Zr2B3Se3 in P2/m
functional: ML-r2SCAN+D4
predicted Eg: 0.00 eV

Li5TlO4 in P42/nmc
functional: ML-HSE06
electronic part of the relative permittivity (εel): 3.47

Ca4Sb2O in P-4
functional: ML-r2SCAN
average linear thermal expansion coefficient at room temperature: 15.6 10⁻⁶/K

amorphous ZnBiSnOx (Zn:Bi:Sn = 68:19:13)
functional: ML-r2SCAN+rVV10
remark: a learned potential made the glass
energy of formation: -1.55 eV per atom

La2Bi4O9 in P21/c
functional: ML-r2SCAN
bulk modulus: 56 GPa

NaAl2Sn2P5 in C2
functional: ML-r2SCAN
heat of formation: -0.38 eV per atom

Cu(Bi) alloy at 750 K
functional: ML-r2SCAN
free energy of solute segregation to grain boundaries: -1.02 eV

strontium cyanamide in R-3m, Na incorporated on the Sr sublattice (Na_Sr), at the defect's most favorable μ limit
functional: ML-r2SCAN with HSE06 band edges
remark: further charges may be stable
ΔHf (EF = E_VBM + Eg/2): 1.33 eV

Ir2Si/ZnO(0001)
functional: ML-r2SCAN
specific interface energy γi: 0.50 J/m^2

CsCrSrCl6 in P312
functional: ML-r2SCAN+U+rVV10
effective mass of electrons: 20.2 m_e

OsBr2Cl2 in Cmmm
functional: ML-r2SCAN+rVV10
effective mass of electrons: 2.47 m_e

Al in Fm-3m, dilute Ca solute
functional: ML-r2SCAN
solution energy relative to the elemental solute: 0.26 eV

Ga0.6Zr0.4O1.7/1L MoS2 gate stack
functional: ML-r2SCAN with hybrid band edges
remark: a learned potential made the glass; this method failed a lab check
CBO (Ga0.6Zr0.4O1.7 relative to MoS2): 1.24 eV

RbLiZnBr4 in P21/m
functional: ML-r2SCAN+rVV10
effective mass of electrons: 0.39 m_e

amorphous BiTiPbOx (Bi:Ti:Pb = 52:36:12)
functional: ML-r2SCAN
remark: a learned potential made the glass
static relative permittivity εr: 28.0

Y3GaO6 in Cmc21, Zr on Y's site
functional: ML-HSE06
remark: further charges may be stable
ε(+/0) − Ev: 4.93 eV